Estimated by a model fitted to DFT

crystal	method	remark	work of separation [J/m²]
film of P6<sub>3</sub>/mmc Ti<sub>3</sub>SiC<sub>2</sub>(0001) on I4<sub>1</sub>/a CaWO<sub>4</sub>(001)	ML-r²SCAN+rVV10	this method failed a lab check: work of separation	2.6
film of P6/mmm TaB<sub>2</sub>(0001) on I4/m Ba<sub>2</sub>CaWO<sub>6</sub>(101)	ML-r²SCAN+rVV10	this method failed a lab check: work of separation	1
P21/c ZrO2(110) on Fm-3m Rb2S(111)	ML-r²SCAN+rVV10	-	0.6
Pm-3m YZn(110) on Fm-3m ScSb(100)	ML-r²SCAN+rVV10	-	1.7